Predictions of a model fitted to DFT for known or invented materials (not first-principles results).

formula & theory & remark & ε(0) \\
\hline
Si$_{0.9}$B$_{0.1}$O$_x$N$_y$ glass (N/(N+O) = 0.1) & ML-r2SCAN & a learned potential made the glass & 4.1 \\